Surrogate-model predictions

Ni₃N (0001)/Pd (110) interface | surrogate r²SCAN+rVV10 | W_sep: 3.73 J/m^2
TiN (100)/InN (0001)B interface | surrogate r²SCAN+rVV10 (remark: this method failed a lab check: work of separation) | W_sep: 2.57 J/m^2
Nb₃Au (100)/Ru₄Si₃ (001) interface | surrogate r²SCAN+rVV10 | W_sep: 4.58 J/m^2
AuZn (111)/Ni₃C (01-12) interface | surrogate r²SCAN+rVV10 | W_sep: 3.45 J/m^2
Ag₂SiS₃ (001)/Na₄OI₂ (001) interface | surrogate r²SCAN+rVV10 | W_sep: 0.41 J/m^2
PaIr₃ (110)/TaNi₃ (010) interface | surrogate r²SCAN+rVV10 | W_sep: 5.01 J/m^2
I41/amd Mo2N(001) on I-4 ZnGa2Te4(100) | surrogate r²SCAN+rVV10 (remark: this method failed a lab check: work of separation) | W_sep: 1.58 J/m^2
Sc (0001)/W-terminated CuAl2-structured W₂B (001) | surrogate r²SCAN+rVV10 (remark: this method has passed no lab check, and failed one on pairs that react) | W_sep: 4.54 J/m^2
Pnma GaO2H(100) on Fm-3m KH(100) | surrogate r²SCAN+rVV10 | W_sep: 0.48 J/m^2
YMg (100)/Ru (10-10) interface | surrogate r²SCAN+rVV10 | W_sep: 3.81 J/m^2
ScGe (010)/LaCu₂ (0001) interface | surrogate r²SCAN+rVV10 | W_sep: 2.34 J/m^2
P63/mmc NiAs(10-10) on I4/mcm Fe2B(001) | surrogate r²SCAN+rVV10 | W_sep: 2.89 J/m^2
ScAl₃ (110)/ZrB₂ (10-11) interface | surrogate r²SCAN+rVV10 | W_sep: 2.81 J/m^2
Fm-3m Ca(111) on P6222 NbGe2(10-10) | surrogate r²SCAN+rVV10 | W_sep: 2.28 J/m^2
CaMoO₄ (001)/tetragonal HfO₂ (001) interface | surrogate r²SCAN+rVV10 | W_sep: 1.4 J/m^2
FePt (101)/NbAu₂ (10-10) interface | surrogate r²SCAN+rVV10 | W_sep: 5.09 J/m^2